| Crystal | Method | Remark | Result |
|---|---|---|---|
| In$_{0.1875}$Ga$_{0.8125}$As$_{0.1875}$Sb$_{0.8125}$/InAlAs (In fraction 0.5625) heterojunction grown on GaSb(001) | ML-HSE06 + SOC | this method failed a lab check | ΔE$_{c}$ (In$_{0.5625}$Al$_{0.4375}$As relative to In$_{0.1875}$Ga$_{0.8125}$As$_{0.1875}$Sb$_{0.8125}$) -0.08 eV |
| ZnCdSe (Zn fraction 0.3125)/GaAsSb (Sb fraction 0.125) heterojunction grown on In$_{0.25}$Ga$_{0.75}$As(110) | ML-HSE06 + SOC | this method failed a lab check | ΔE$_{c}$ (GaAs$_{0.875}$Sb$_{0.125}$ relative to Zn$_{0.3125}$Cd$_{0.6875}$Se) 0.19 eV |
| GaAsSb (Sb fraction 0.6875)/Zn$_{0.1875}$Cd$_{0.8125}$Se$_{0.125}$Te$_{0.875}$ heterojunction grown on InP(001) | ML-HSE06 + SOC | this method failed a lab check | ΔE$_{c}$ (Zn$_{0.1875}$Cd$_{0.8125}$Se$_{0.125}$Te$_{0.875}$ relative to GaAs$_{0.3125}$Sb$_{0.6875}$) 0.08 eV |
| In$_{0.125}$Ga$_{0.875}$As$_{0.1875}$Sb$_{0.8125}$/In$_{0.875}$Al$_{0.125}$As$_{0.9375}$Sb$_{0.0625}$ heterojunction grown on InAs(001) | ML-HSE06 + SOC | this method failed a lab check | ΔE$_{c}$ (In$_{0.875}$Al$_{0.125}$As$_{0.9375}$Sb$_{0.0625}$ relative to In$_{0.125}$Ga$_{0.875}$As$_{0.1875}$Sb$_{0.8125}$) -0.48 eV |
| InAs/In$_{0.375}$Al$_{0.625}$As$_{0.75}$P$_{0.25}$ heterojunction grown on GaSb(001) | ML-HSE06 + SOC | this method failed a lab check | ΔE$_{c}$ (In$_{0.375}$Al$_{0.625}$As$_{0.75}$P$_{0.25}$ relative to InAs) 0.87 eV |
| AlSb/AlAsSb (Sb fraction 0.375) heterojunction grown on InP(110) | ML-HSE06 + SOC | this method failed a lab check | ΔE$_{c}$ (AlAs$_{0.625}$Sb$_{0.375}$ relative to AlSb) 0.15 eV |
| In0.5Al0.5As/Al0.4375Ga0.5625As on InP(001) | ML-HSE06 + SOC | this method failed a lab check | ΔE$_{c}$ (Al$_{0.4375}$Ga$_{0.5625}$As relative to In$_{0.5}$Al$_{0.5}$As) 0.13 eV |
| Si0.25Ge0.75/In0.0625Al0.375Ga0.5625P on GaAs(110) | ML-HSE06 + SOC | this method failed a lab check | ΔE$_{c}$ (In$_{0.0625}$Al$_{0.375}$Ga$_{0.5625}$P relative to Si$_{0.25}$Ge$_{0.75}$) 0.12 eV |
| Al0.5Ga0.5As/Cd0.3125Mg0.6875S on GaAs(110) | ML-HSE06 + SOC | this method failed a lab check | ΔE$_{c}$ (Cd$_{0.3125}$Mg$_{0.6875}$S relative to Al$_{0.5}$Ga$_{0.5}$As) -0.41 eV |
| InGaAs (In fraction 0.5625)/GaAs heterojunction grown on In$_{0.125}$Al$_{0.875}$As(001) | ML-HSE06 + SOC | this method failed a lab check | ΔE$_{c}$ (GaAs relative to In$_{0.5625}$Ga$_{0.4375}$As) 0.36 eV |
| GaAs/In$_{0.1875}$Ga$_{0.8125}$As$_{0.5}$P$_{0.5}$ heterojunction grown on GaAs(110) | ML-HSE06 + SOC | this method failed a lab check | ΔE$_{c}$ (In$_{0.1875}$Ga$_{0.8125}$As$_{0.5}$P$_{0.5}$ relative to GaAs) 0.07 eV |
| AlAsSb (Sb fraction 0.0625)/ZnSe heterojunction grown on GaAs(001) | ML-HSE06 + SOC | this method failed a lab check | ΔE$_{c}$ (ZnSe relative to AlAs$_{0.9375}$Sb$_{0.0625}$) -0.12 eV |